ML-HSE06 + SOC predicts that a Si1−xGex (x = 0.3125)/Si0.6875Ge0.1875Sn0.125 heterostructure, coherently strained to (110)-oriented Ge has a predicted band gap Eg of the first layer of 0.86 eV. ML-HSE06 + SOC predicts that a Zn0.625Cd0.375Se0.4375Te0.5625/In0.3125Al0.6875As0.5Sb0.5 heterostructure, coherently strained to (001)-oriented GaSb has a predicted band gap Eg of the first layer of 1.47 eV. ML-HSE06 + SOC gives an In0.0625Al0.75Ga0.1875As0.75P0.25/GaP1−xSbx (x = 0.5) heterostructure, coherently strained to (001)-oriented Ge0.9375Sn0.0625 a predicted band gap Eg of the first layer of 1.79 eV. ML-HSE06 + SOC gives In0.5Al0.5P/Si0.46875Ge0.53125 on Si0.625Ge0.375(110) a predicted band gap Eg of the first layer of 1.60 eV. ML-HSE06 + SOC gives GaAs0.875Sb0.125/In0.0625Al0.75Ga0.1875As0.5P0.5 on GaAs(001) a predicted band gap Eg of the first layer of 1.06 eV. ML-HSE06 + SOC gives a CdTe/Hg0.6875Cd0.3125S0.0625Te0.9375 heterostructure, coherently strained to (001)-oriented CdTe a predicted band gap Eg of the first layer of 1.26 eV. ML-HSE06 + SOC predicts that an InxGa1−xAs (x = 0.1875)/GaAs1−xPx (x = 0.0625) heterostructure, coherently strained to (001)-oriented GaAs0.9375P0.0625 has a predicted band gap Eg of the first layer of 1.04 eV. ML-HSE06 + SOC gives a MgxZn1−xO (x = 0.0625)/AlxGa1−xN (x = 0.375) heterostructure, coherently strained to (10−10)-oriented GaN a predicted band gap Eg of the first layer of 2.68 eV. ML-HSE06 + SOC gives an In0.4375Al0.5625As0.4375Sb0.5625/In0.875Ga0.125As0.1875P0.8125 heterostructure, coherently strained to (001)-oriented GaAs0.3125Sb0.6875 a predicted band gap Eg of the first layer of 1.15 eV. ML-HSE06 + SOC gives an InxGa1−xAs (x = 0.875)/InAs1−xSbx (x = 0.25) heterostructure, coherently strained to (001)-oriented GaSb a predicted band gap Eg of the first layer of 0.233 eV. ML-HSE06 + SOC gives an Al0.25Ga0.75As0.5P0.5/GaP heterostructure, coherently strained to (001)-oriented GaAs a predicted band gap Eg of the first layer of 1.83 eV. ML-HSE06 + SOC gives a GaP1−xSbx (x = 0.625)/InAs1−xPx (x = 0.4375) heterostructure, coherently strained to (001)-oriented GaSb a predicted band gap Eg of the first layer of 0.447 eV. ML-HSE06 + SOC predicts that an AlAs/In0.875Ga0.125As0.3125P0.6875 heterostructure, coherently strained to (110)-oriented Zn0.125Mg0.875Se has a predicted band gap Eg of the first layer of 1.73 eV. ML-HSE06 + SOC predicts that an AlxGa1−xAs (x = 0.25)/AlxGa1−xAs (x = 0.3125) heterostructure, coherently strained to (001)-oriented In0.375Al0.625As has a predicted band gap Eg of the first layer of 1.15 eV. ML-HSE06 + SOC gives an InxGa1−xP (x = 0.5)/InxGa1−xP (x = 0.3125) heterostructure, coherently strained to (001)-oriented Al0.1875Ga0.8125P a predicted band gap Eg of the first layer of 1.81 eV. ML-HSE06 + SOC predicts that In0.5Ga0.5As/AlAs on InAs0.0625P0.9375(001) has a predicted band gap Eg of the first layer of 0.63 eV.